The ML-estimated lattice constant a of Cs2Hf2S9 (R3) is 8.60 Angstrom at ambient temperature.
The ML-estimated lattice constant a of LaMgPb (I4/mmm) is 5.159 Angstrom at ambient temperature.